Estimates, from a fitted model

# ML-estimated volume modulus [GPa]; ML-estimated shear modulus [GPa]
EuLiSiO<sub>4</sub> | 112 55
Sn<sub>5</sub>Os<sub>4</sub> | 157 66
Nd7Al9O24 | 192 114
CeLaSi<sub>0.5</sub>Sn<sub>0.5</sub> [I4/mmm] | 48.4 27.0
Mn2AlC | 137 93
PbSb<sub>2</sub>Si<sub>2</sub>O<sub>8</sub> | 44.0 31.7
GeBrCl | 17.3 8.8
ZnFe7Se12 | 60 28.9